# Output of a DFT surrogate for real and hypothetical materials

| Compound | Symmetry | Case | Method | Remark | Result |
|---|---|---|---|---|---|
| Ruddlesden-Popper Ba2ZrS4(001)/tetragonal CuInS2(101) heterojunction | - | - | ML-r2SCAN+rVV10 with HSE06 band edges | - | valence band offset ΔEv (positive if lower in the substrate) -0.66 eV |
| In0.125Al0.875As0.8125P0.1875/Al0.0625Ga0.9375As0.8125Sb0.1875 heterojunction (substrate: GaAs(001)) | - | - | ML-HSE06+SOC | this method failed a lab check | conduction band offset ΔEc (positive if lower in the first layer) -0.03 eV |
| rhombohedral Sc14Zn3Ga8Ir2Rh9 | R-3m | - | ML-DFT (r2SCAN) | - | shear modulus μ 50 GPa |
| monoclinic S21H15FO | C2 | - | ML-hybrid DFT (HSE06) | - | estimated bandgap 3.46 eV |
| Bi dissolved in Cu at 500 K | - | - | ML-DFT (r2SCAN) | - | free energy of grain boundary segregation -1.04 eV |
| tetragonal MnF2(100)/rhombohedral RbYS2(11-20) heterojunction | - | - | ML-r2SCAN+rVV10 with HSE06 band edges | - | valence band offset ΔEv (positive if lower in the substrate) -0.97 eV |
| MgZr | P-6m2 | (11-20) surface | ML-DFT (LDA) | - | surface energy 1.44 J m⁻² |
| orthorhombic Gd3Sc3Nb2O14 | Cmcm | - | ML-r2SCAN and HSE06 | - | static εr 46.0 |